These calculated values have been blurred a little, so none is exact.

Applied to a niobium atom occupying a hafnium lattice site paired with an oxygen vacancy defect (Nb_Hf–Vac_O) in monoclinic hafnia, approximate PBE0 gives the binding energy of the complex ((Nb_Hf-Vac_O)^{-1} from Nb_Hf^{-1} + Vac_O^{0}, energy released on pairing) as 0.34 eV.
System: Li_i migration in diamond-cubic carbon (Fd-3m, q=+1); functional: approximate DFT-r2SCAN; 3D migration barrier: about 1.96 eV.
Within the approximate DFT-HSE06 approximation, the binding energy of the complex (neutral pair from neutral constituents, energy released on pairing) for a zirconium atom occupying a scandium lattice site paired with a hydrogen interstitial defect (Zr_Sc–H_i) in C-type scandia takes the value 3.30 eV.
With approximate DFT-r2SCAN, the free energy of solute segregation to grain boundaries for Co-doped Ti at 500 K is about -0.64 eV.
Evaluating the separation work for NbO2(100) on SrZnO2(001) with approximate r2SCAN+rVV10 gives 2.34 J m-2.
In the case of B substituting for Si in atomic layer 1 of the interface between amorphous Ti0.50Si0.50 and Si (site 1, coordinated by 1 Ti and 4 Si, sample 10), the ΦBn shift from approximate r2SCAN (Ansatz, unrelaxed, k points: 4) is about 0.2 eV.
The entry for WSe2(0001) on KMgH3(100) records the approximate r2SCAN+rVV10 separation work as about 0.2 J m-2.
The approximate DFT-HSE06 binding energy of the complex (neutral pair from neutral constituents, energy released on pairing) for a nitrogen atom occupying a sulfur lattice site paired with a tungsten vacancy defect (N_S–Vac_W) in tungstenite (tungsten disulphide) (P63/mmc) is 0.40 eV.
The separation work for WSi2(001) on TeO3(01-12) (remark: this method failed a lab check: work of separation), according to approximate r2SCAN+rVV10, is 5.97 J m-2.
This section concerns an oxygen interstitial paired with an oxygen interstitial (O_i–O_i) in ferroelectric orthorhombic hafnia, whose binding energy of the complex ((O_i-O_i)^{-2} from O_i^{-2} + O_i^{0}, energy released on pairing) in approximate PBE0 is 0.17 eV.
